At the ML-r²SCAN+rVV10 level, AuCs2H (P-62c, No. 190) shows a mean linear thermal expansion at 300 K of 31 ppm/K.
According to ML-r²SCAN, quasi-harmonic to first order, CGaY3 (Pm-3m, No. 221) has a mean linear thermal expansion at 300 K by r2SCAN of 8 10⁻⁶/K.
According to ML-r²SCAN, quasi-harmonic to first order, F7Hg2P3Th3 (R-3m, No. 166) has a mean linear thermal expansion at 300 K by r2SCAN of 13 10⁻⁶/K.
According to ML-r²SCAN, quasi-harmonic to first order, Al3BC3 (R3c) has a mean linear thermal expansion at 300 K by r2SCAN of 4 10⁻⁶/K.
At the ML-r²SCAN, quasi-harmonic to first order level, BePd2 (Pnnm, No. 58) shows a mean linear thermal expansion at 300 K by r2SCAN of 11 10⁻⁶/K.
According to ML-r²SCAN, quasi-harmonic to first order, CoMn3 (P63/mmc, No. 194) has a mean linear thermal expansion at 300 K by r2SCAN of 13 10⁻⁶/K.
According to ML-r²SCAN, quasi-harmonic to first order, Ir3Al (Fm-3m) has a mean linear thermal expansion at 300 K by r2SCAN of 8 10⁻⁶/K.
According to ML-r²SCAN+rVV10, BiCuGe2S6 (P1, No. 1) has a mean linear thermal expansion at 300 K of 11 ppm/K.
According to ML-r²SCAN, quasi-harmonic to first order, Gd3MgO (Pm-3m, No. 221) has a mean linear thermal expansion at 300 K by r2SCAN of 12 10⁻⁶/K.
At the ML-r2SCAN level, BaSO4 (I41/a) shows a mean linear thermal expansion at 300 K of 15 ppm/K.
According to ML-r²SCAN, quasi-harmonic to first order, Mg3Pd2Tl4 (P-3m1, No. 164) has a mean linear thermal expansion at 300 K by r2SCAN of 25 10⁻⁶/K.
At the ML-r2SCAN level, Fe5GeB2 (I4/mcm) shows a mean linear thermal expansion at 300 K of 10 ppm/K.
At the ML-r²SCAN, quasi-harmonic to first order level, TbGa3O6 (Pca21) shows a mean linear thermal expansion at 300 K by r2SCAN of 7 10⁻⁶/K.
According to ML-r2SCAN, Ca31ZnO32 (Pm-3m) has a mean linear thermal expansion at 300 K of 12 ppm/K.
At the ML-r2SCAN level, Mg2Ir (I4/mmm) shows a mean linear thermal expansion at 300 K of 12 ppm/K.
At the ML-r²SCAN, quasi-harmonic to first order level, lithium ditellurite (P21, No. 4) shows a mean linear thermal expansion at 300 K by r2SCAN of 17 10⁻⁶/K.